None of the values below was calculated or measured; each is a machine-learned estimate of what the named method would yield. Some random noise has been added.

With the ML-estimated r2SCAN functional, the interface segregation energy (lowest-energy interface site minus semiconductor bulk site) for a single Sn atom replacing Si at the boundary between SiGe(001) and a film of CaGe (remark: an idealized interface) works out to -0.6 eV.
Property: segregation energy (final minus initial energy as the dopant leaves the semiconductor interior for the best interface site); system: a substitutional Mg atom at the plane of contact between Pt3Si and Ge(111) (remark: an idealized interface); ML-estimated r2SCAN value: -2.2 eV.
Evaluating the interfacial segregation energy (energy at the preferred interface site, taking the semiconductor interior as zero) for interstitial O placed at the La-on-Si(111) interface (remark: an idealized interface) with ML-estimated r2SCAN gives -2.0 eV.
If you need the solute segregation energy (energy with the dopant at its preferred interface site less that with it in the semiconductor) for a single Ru interstitial where LaGa2 (relaxed from COD 8101139) meets Si(110) (remark: an idealized interface), ML-estimated r2SCAN gives about -2.4 eV.
Next is the NbCrN/Si(001) heterointerface hosting the B-on-Si substitution (remark: an idealized interface), where ML-estimated r2SCAN puts the bulk-to-interface segregation energy at -1.1 eV.
For S occupying one Si site placed at the WSi2 (MoSi2 type)-on-SiGe(110) interface (remark: an idealized interface), ML-estimated r2SCAN gives the interfacial dopant segregation energy as -2.1 eV.
In the ML-estimated r2SCAN description of the Zr_i defect at the interface of Si(111) with an overlayer of PdGe (remark: an idealized interface), the interface segregation energy (lowest-energy interface site minus semiconductor bulk site) is about -2.0 eV.
We report the ML-estimated r2SCAN segregation energy (minimum dopant energy over interface sites minus its energy within the semiconductor) for interstitial Cr at the boundary between Si(110) and a film of Zr5Ge3 (remark: an idealized interface) as -2.6 eV.
The ML-estimated r2SCAN interfacial segregation energy (energy at the preferred interface site, taking the semiconductor interior as zero) for the Sn_Si substitutional defect at the Si(110) face beneath a layer of ScAl3 (remark: an idealized interface) is about -0.1 eV.
Entry for one C atom in place of a host Si atom at the buried interface of IrGa-covered Si(110) (remark: an idealized interface): ML-estimated r2SCAN solute segregation energy (energy with the dopant at its preferred interface site less that with it in the semiconductor) = -0.3 eV.
Q: What is the ML-estimated r2SCAN best-site segregation energy for Na at an interstitial site sitting between the amorphous Y0.9Hf0.1O1.55 film and the SiGe3(001) surface (remark: an idealized interface; a learned potential made the glass)? A: -3.13 eV.
[ML-estimated r2SCAN] The best-site segregation energy for vanadium at an interstitial site at the Ni3Ge/Ge(110) interface (remark: an idealized interface) is -2.8 eV.
Result for one N atom in an interstitial position where Pt7Cu (relaxed from COD 9017665) meets Si(110) (remark: an idealized interface), ML-estimated r2SCAN level, dopant segregation energy: -2.2 eV.
Result for an extra Zr atom between lattice sites at the Si(001) face beneath a layer of Rh2Sb (remark: an idealized interface), ML-estimated r2SCAN level, segregation energy (negative when the best interface site is more stable than a site inside the semiconductor): about -2.61 eV.
